Output of a DFT surrogate for known or invented materials (not first-principles results).

Calculations on non-crystalline Zr<sub>2</sub>Se<sub>3</sub> with ML-r2SCAN+rVV10 (remark: a learned potential made the glass) yield a tensile modulus of 59 GPa.
With ML-HSE, we obtain for Gd<sub>2</sub>MgZrTe<sub>6</sub> (gadolinium magnesium zirconium telluride) [Ibca] (remark: without LO-TO splitting) a maximum zone-center phonon frequency (no LO-TO splitting) of 219 cm^-1.
Calculations on non-crystalline Te-Ge-Se (29 at.% Ge and 7 at.% Se, balance Te) with ML-r2SCAN+D3 (remark: a learned potential made the glass) yield an estimated energy gap excluding band tails of 0.96 eV.
With ML-r2SCAN with HSE06's shift, we obtain for non-crystalline lanthanum niobium hafnium oxide (Nb/(La+Nb+Hf) = 0.27, Hf/(La+Nb+Hf) = 0.17) (remark: a learned potential made the glass; this method failed a lab check) an estimated Tauc-plot optical bandgap of 4.70 eV.
Calculations on amorphous Si64Ta36 oxide with ML-r²SCAN (remark: a learned potential made the glass) yield an estimated E<sub>gap</sub> (incl. tail states) of 4.12 eV.
With ML-r2SCAN+rVV10, we obtain for the (001) surface of Sr<sub>2</sub>CaPbS<sub>4</sub> (strontium calcium lead sulfide) [P2/m] an E<sub>vac</sub> − E<sub>VBM</sub> of 4.31 eV.
Calculations on the Sb<sub>Ge</sub> defect in GePdS<sub>3</sub> [C2/m] with an ML model of the study of a defect (r2SCAN+rVV10, against HSE06's band edges) (remark: further charges may be stable) yield a defect formation energy at mid-gap under the most favorable growth conditions of 1.08 eV.
Calculations on Mg4Nb6V2Cr6O37 [C2] with ML-HSE yield an estimated E<sub>g</sub> of 1.97 eV.